Values estimated by a neural network:

According to ML-DFT (r2SCAN), Pd₂V₂Ba₃C₃O₁₆ (Pmmn, orthorhombic) has a predicted bandgap of 1.35 eV.